Ti₄AuC₂S(112̄2) surface (P6̄m2) by ML-r²SCAN => electron work function 3.6 eV